Machine-learning estimates, not calculations

[ML-predicted r²SCAN+rVV10] tetragonal MoSi2(110)/tetragonal In(001) interface: work of separation = 1.72 J m⁻²
[ML-predicted r²SCAN+rVV10] hexagonal TaGe2(10-11)/rhombohedral KDyS2(0001) interface (remark: this method failed a lab check: work of separation): work of separation = 0.34 J m⁻²
[ML-predicted r²SCAN+rVV10] hexagonal Be(0001)/tetragonal SnO2(100) interface (remark: this method failed a lab check: work of separation): work of separation = 2.83 J m⁻²
[ML-predicted r²SCAN+rVV10] P-3m1 TiTe2(0001) on Fm-3m Rh(111): work of separation = 1.71 J m⁻²
[ML-predicted r²SCAN+rVV10] Pt3Sn(111) on Ga2O3(11−20) (corundum structure) (remark: this method failed a lab check: a work of adhesion's change between two substrates): work of separation = 1.32 J m⁻²
[ML-predicted r²SCAN+rVV10] tetragonal WSi2(001)/cubic Cr(110) interface: work of separation = 3.82 J m⁻²
[ML-predicted r²SCAN+rVV10] cubic ScS(100)/orthorhombic InI(010) interface (remark: this method failed a lab check: work of separation): work of separation = 0.5 J m⁻²
[ML-predicted r²SCAN+rVV10] cubic Nb3Sn(100)/hexagonal Ta2AlC(0001) interface: work of separation = 4.47 J m⁻²
[ML-predicted r²SCAN+rVV10] hexagonal MnTe(0001)/rhombohedral UO2F2(0001) interface: work of separation = 0.35 J m⁻²
[ML-predicted r²SCAN+rVV10] tetragonal TaNi2(112)/rhombohedral Ca2AsI(10-14) interface (remark: this method failed a lab check: work of separation): work of separation = 1.95 J m⁻²
[ML-predicted r²SCAN+rVV10] F-43m InSb(110) on Pm-3m KHgF3(110): work of separation = 1.24 J m⁻²
[ML-predicted r²SCAN+rVV10] cubic LiTl(110)/cubic BeS(110) interface (remark: this method failed a lab check: work of separation): work of separation = 0.69 J m⁻²
[ML-predicted r²SCAN+rVV10] orthorhombic MgSiN2(100)/4H SiC(10-10) interface: work of separation = 2.82 J m⁻²
[ML-predicted r²SCAN+rVV10] cubic Bi2Ru2O7(111)/rhombohedral RbTbS2(0001) interface (remark: this method failed a lab check: work of separation): work of separation = 0.32 J m⁻²
[ML-predicted r²SCAN+rVV10] hexagonal Pd2Si(0001)/hexagonal Ti5Si3(0001) interface: work of separation = 3.71 J m⁻²
[ML-predicted r²SCAN+rVV10] cubic Rh(111)/trigonal Ta2N(11-2-1) interface: work of separation = 5.21 J m⁻²